ML-r²SCAN+rVV10 gives a-SiZrOxNy (Si:Zr = 50:50, O:N = 45:55) (remark: a learned potential made the glass) a density of 4.34 g/cm³.
ML-r²SCAN+rVV10 gives amorphous boron-hydrogen (60 at.% B and 40 at.% H, 2.102 g/cc) (remark: a learned potential made the glass) a Young's modulus of 257 GPa.
ML-DFT-r2SCAN predicts that Pb3YNi4O8 (P4/mmm) has a formation energy of -1.43 eV per atom.
ML-DFT-r2SCAN predicts that Ba2Ge3O7 (Cm) has a formation energy of -2.26 eV per atom.
ML-DFT-r2SCAN gives Mg3Al2In10Rh15 (No. 87) a plasma frequency of 4.33 eV.
ML-r²SCAN+rVV10 predicts that amorphous In79Hf13Si8 oxide (remark: a learned potential made the glass) has a Young's modulus of 108 GPa.
ML-DFT-r2SCAN predicts that WCoRu2 (No. 63) has a predicted band gap of 0.00 eV.
ML-r²SCAN+rVV10 gives the neutral Ba vacancy in Ba2MnS3 (No. 62) (Ba-rich limit) a formation energy of 6.68 eV.